Zn(0001)/KCl(110) interface
functional: ML-r2SCAN+rVV10 with HSE06 band edges
n-type Schottky barrier height: 2.80 eV

PtV2Si2 (P4/mbm)
functional: ML-r2SCAN
unscreened plasma frequency: 1.38 eV